- barium copper tungsten oxide Ba2CuWO6 (I4/mmm, tetragonal): ML-r2SCAN+U hole mass 1.86 m_0
- La6MgGe2S14 (P-1): ML-r²SCAN E_f -1.93 eV/atom
- LaCu2/c-BN(110) interface: ML-r²SCAN specific interfacial energy 2.93 J/m²
- Sr2AlSbO6 (I4/m, tetragonal), (100) surface, from the bulk band edges: ML-r²SCAN E_vac − E_VBM 6.97 eV
- chromium oxide CrO2 (Pnma, orthorhombic): ML-HSE predicted band gap 0.66 eV
- Ba3Ta2Bi4 intermetallic (C2/m, monoclinic): ML-r2SCAN+rVV10 E_f -0.55 eV/atom
- Al3Sc(111)/MoC(10−10) stack: ML-r2SCAN+rVV10 (remark: this method failed a lab check) ideal work of separation (W_sep) 3.86 J/m²
- Ba9In4N (I4/m): ML-r²SCAN B0 18.6 GPa